Predictions of a model fitted to DFT for materials that may not exist (not first-principles results).

ML-r2SCAN meta-GGA run on AlAu₂Ga₃Pt₄ in P4̄m2 finished: Fermi-level density of states = 0.266 per eV per atom
ML-r2SCAN meta-GGA run on Ba2La2TiTa2O12 in R-3 finished: atomisation energy per atom = 6.96 eV/atom
ML-r2SCAN meta-GGA run on Al₉Pm₂Pt₃ in Cmcm finished: ħω_p (max) = 3.00 eV
ML-r2SCAN+rVV10 run on film of trigonal HfSe₂(0001) on hexagonal AlN(0001)A, lattice match 3 finished: interface dipole = 1.34 eV